Output of a DFT surrogate for materials that may not exist (not calculations).

With ML-HSE06 with spin-orbit coupling where it matters, over all directions, we obtain for HgBeO2 [C2/m, no. 12] an average electron effective mass of 0.58 m_e.

Calculations on Hf2TiSe4 [C2/m, no. 12] with ML-r²SCAN+rVV10 yield a shear modulus of 47.3 GPa.